film of AlB2-type YSi2(10-10) on MgSb2O6(100); ML-r²SCAN+rVV10 with HSE06 band edges (remark: this method failed a lab check); n-SBH -0.25 eV
film of MnAl(101) on CaPtF6(11-20), lattice match 2; ML-r²SCAN+rVV10 with HSE06 band edges (remark: this method failed a lab check); n-SBH 1.20 eV
film of TaB(010) on ZnAl2Se4(001), lattice match 2; ML-r²SCAN+rVV10 with HSE06 band edges (remark: this method failed a lab check); n-SBH 1.31 eV
film of AlB2-type YSi2(10-10) on hexagonal CdS(0001)B, lattice match 2; ML-r²SCAN+rVV10 with HSE06 band edges (remark: this method failed a lab check); n-SBH 0.44 eV
film of PdSb2(100) on GaP(100); ML-r²SCAN+rVV10 with HSE06 band edges (remark: this method failed a lab check); n-SBH 1.50 eV
I41/amd Sn(100) on P-3m1 TiS2(0001); ML-r²SCAN+rVV10 with HSE06 band edges (remark: this method failed a lab check); n-SBH 0.28 eV
film of Pt2B(0001) on Ag2BaSnS4(001); ML-r²SCAN+rVV10 with HSE06 band edges (remark: this method failed a lab check); n-SBH 1.01 eV
film of TbAs(100) on Ca3VN3(001), lattice match 2; ML-r²SCAN+rVV10 with HSE06 band edges (remark: this method failed a lab check; 4f levels left out); n-SBH 0.83 eV
film of Ta2C(01-11) on K2Te(111); ML-r²SCAN+rVV10 with HSE06 band edges (remark: this method failed a lab check); n-SBH 0.23 eV
P63/mmc TaS2(0001) on Fm-3m GeTe(100); ML-r²SCAN+rVV10 with HSE06 band edges (remark: this method failed a lab check); n-SBH 0.56 eV
film of VN(100) on SnO(001); ML-r²SCAN+rVV10 with HSE06 band edges (remark: this method failed a lab check); n-SBH -0.34 eV
film of TiAl(101) on Cu3NbSe4(100); ML-r²SCAN+rVV10 with HSE06 band edges (remark: this method failed a lab check); n-SBH 0.81 eV
film of ScPt(111) on La2O2Se(0001); ML-r²SCAN+rVV10 with HSE06 band edges (remark: this method failed a lab check); n-SBH 1.11 eV
Pnma PdSi(111) on Pnma GeS(001); ML-r²SCAN+rVV10 with HSE06 band edges (remark: this method failed a lab check); n-SBH 1.11 eV
film of WP2(010) on cubic CdS(110), lattice match 3; ML-r²SCAN+rVV10 with HSE06 band edges (remark: this method failed a lab check); n-SBH 0.20 eV
film of Tb(0001) on SiO2(001) [I-42d]; ML-r²SCAN+rVV10 with HSE06 band edges (remark: this method failed a lab check; 4f levels left out); n-SBH 2.16 eV
film of PdTe(10-10) on B6As(10-11); ML-r²SCAN+rVV10 with HSE06 band edges (remark: this method failed a lab check); n-SBH 1.71 eV
film of Hf3Ge2(110) on Bi4Ge3O12(110); ML-r²SCAN+rVV10 with HSE06 band edges (remark: this method failed a lab check); n-SBH 1.59 eV
film of RuB2(001) on Sr2Ge(001); ML-r²SCAN+rVV10 with HSE06 band edges (remark: this method failed a lab check); n-SBH 0.46 eV
film of NiSi2(110) on MgS(100); ML-r²SCAN+rVV10 with HSE06 band edges (remark: this method failed a lab check); n-SBH 1.89 eV
Pm-3m TbZn(110) on P21/c La2SiO5(010); ML-r²SCAN+rVV10 with HSE06 band edges (remark: this method failed a lab check; 4f levels left out); n-SBH 1.52 eV
Fm-3m Ag(111) on P213 RuSi(100); ML-r²SCAN+rVV10 with HSE06 band edges (remark: this method failed a lab check); n-SBH 0.40 eV
film of NbSe2(0001) on ScNbO4(010); ML-r²SCAN+rVV10 with HSE06 band edges (remark: this method failed a lab check); n-SBH 3.05 eV
Fm-3m Pb(110) on F-43m BAs(110); ML-r²SCAN+rVV10 with HSE06 band edges (remark: this method failed a lab check); n-SBH 1.55 eV
Pnma HfSi(110) on P63mc AlN(10-10); ML-r²SCAN+rVV10 with HSE06 band edges (remark: this method failed a lab check); n-SBH 2.59 eV
film of Ta2AlC(0001) on Bi12SiO20(110); ML-r²SCAN+rVV10 with HSE06 band edges (remark: this method failed a lab check); n-SBH 1.47 eV
P42/n Hf3Ge(100) on P4/mbm RbAlF4(001); ML-r²SCAN+rVV10 with HSE06 band edges (remark: this method failed a lab check); n-SBH 2.02 eV
film of Ni2Si(100) on SrWO4(001); ML-r²SCAN+rVV10 with HSE06 band edges (remark: this method failed a lab check); n-SBH 1.30 eV
film of TiAl3(001) on Cu2SiSe3(010); ML-r²SCAN+rVV10 with HSE06 band edges (remark: this method failed a lab check); n-SBH 0.50 eV
P-6m2 TaN(10-11) on R-3c FeBO3(0001); ML-r²SCAN+rVV10 with HSE06 band edges (remark: this method failed a lab check); n-SBH 0.96 eV
film of NbGa3(001) on NaNO3(11-20); ML-r²SCAN+rVV10 with HSE06 band edges (remark: this method failed a lab check); n-SBH 0.85 eV
P63/mmc CuS(0001) on Pnma YScO3(100); ML-r²SCAN+rVV10 with HSE06 band edges (remark: this method failed a lab check); n-SBH 3.03 eV